These calculated values have been blurred a little, so none is exact.

At the approximate r2SCAN+rVV10 with HSE06 band edges level, the barrier height for electrons going from BiOBr to LaOBr for a LaOBr/BiOBr van der Waals heterostructure is 1.9 eV.
For a system consisting of a PtSSe/MgPSe3 van der Waals heterostructure, the approximate r2SCAN+rVV10 with HSE06 band edges barrier height for electrons going from MgPSe3 to PtSSe is 0.0 eV.
In the case of a ZrSe2/HfSe2 van der Waals heterostructure, the barrier height for electrons going from HfSe2 to ZrSe2 from approximate r2SCAN+rVV10 with HSE06 band edges is -0.38 eV.
Density functional theory with approximate r2SCAN+rVV10 with HSE06 band edges puts the barrier height for electrons going from SnS to SrFI for SrFI on SnS at 0.77 eV.
Using approximate r2SCAN+rVV10 with HSE06 band edges, we find that the barrier height for electrons going from WSTe to SiH for a SiH/WSTe van der Waals heterostructure is about 0.29 eV.
The approximate r2SCAN+rVV10 with HSE06 band edges prediction for the barrier height for electrons going from Mo0.5W0.5Te2 to WTe2 of a WTe2/Mo0.5W0.5Te2 van der Waals heterostructure is -0.1 eV.
In this work, the barrier height for electrons going from GeI2 to HgI2 for a HgI2/GeI2 van der Waals heterostructure at the approximate r2SCAN+rVV10 with HSE06 band edges level is about 0.06 eV.
The approximate r2SCAN+rVV10 with HSE06 band edges data give the barrier height for electrons going from PtS2 to PdS2 for a PdS2/PtS2 van der Waals heterostructure as about -0.04 eV.
The approximate r2SCAN+rVV10 with HSE06 band edges number for the barrier height for electrons going from ZrS2 to Mo0.5W0.5Te2 of Mo0.5W0.5Te2 on ZrS2 (remark: unreliable, as it has next to no gap) is 1.6 eV.
The approximate r2SCAN+rVV10 with HSE06 band edges barrier height for electrons going from HfSe2 to BiOCl for a BiOCl/HfSe2 van der Waals heterostructure is 0.20 eV.
For a MoTeSe/PtTeSe van der Waals heterostructure, approximate r2SCAN+rVV10 with HSE06 band edges gives the barrier height for electrons going from PtTeSe to MoTeSe as about 0.5 eV.
Checked the approximate r2SCAN+rVV10 with HSE06 band edges barrier height for electrons going from WS2 to MoSeTe for a MoSeTe/WS2 van der Waals heterostructure and got 0.36 eV.
The approximate r2SCAN+rVV10 with HSE06 band edges barrier height for electrons going from GeH to ZrS3 for a ZrS3/GeH van der Waals heterostructure (remark: unreliable, as it has next to no gap) is about -1.09 eV.
